Output of a DFT surrogate for materials that may not exist

Q: What does ML-r2SCAN give for a PdGe/InGaP$_{2}$(001) stack?
A: The interfacial energy per unit area (γ$_{int}$) is 0.8 J m-2.

Task: estimate the ML-r2SCAN result for a Co/GaP(110) stack.
Answer: interfacial energy per unit area (γ$_{int}$) 1.5 J m-2

Q: What does ML-r2SCAN give for α-FeSi2 on GaAs(001)?
A: The interfacial energy per unit area (γ$_{int}$) is 1.9 J m-2.

Q: What does ML-r2SCAN give for a NbO/AlN(000-1) stack?
A: The interfacial energy per unit area (γ$_{int}$) is -0.7 J m-2.

Task: estimate the ML-r2SCAN result for a NbN/4H-SiC(000-1) stack.
Answer: interfacial energy per unit area (γ$_{int}$) -0.1 J m-2

Task: estimate the ML-r2SCAN result for a ScGa/SiGe(100) stack.
Answer: interfacial energy per unit area (γ$_{int}$) -0.1 J m-2

Task: estimate the ML-r2SCAN result for a K/ZnSe(110) stack.
Answer: interfacial energy per unit area (γ$_{int}$) -1.9 J m-2

Task: estimate the ML-r2SCAN result for IrGa on CdZnTe2(110).
Answer: interfacial energy per unit area (γ$_{int}$) 0.8 J m-2

Q: What does ML-r2SCAN give for a VNi$_{2}$/AlP(110) stack?
A: The interfacial energy per unit area (γ$_{int}$) is 0.8 J m-2.

Q: What does ML-r2SCAN give for a LaIr$_{2}$/ZnTe(110) stack?
A: The interfacial energy per unit area (γ$_{int}$) is 0.1 J m-2.

Task: estimate the ML-r2SCAN result for a TaB/β-Ga$_{2}$O$_{3}$(010) stack.
Answer: interfacial energy per unit area (γ$_{int}$) 2.1 J m-2

Q: What does ML-r2SCAN give for a Zr$_{5}$Si$_{3}$/Ga$_{2}$AsP(110) stack?
A: The interfacial energy per unit area (γ$_{int}$) is 0.3 J m-2.